ML estimates for known or invented materials (not simulated directly):

formula, space group, theory, spin-splitting energy ΔE (VB) [meV]
Cs4HgSb2, R-3m, ML-r2SCAN+SOC, 0.00
CaYBS4, C2/m, ML-r2SCAN+SOC, 0.00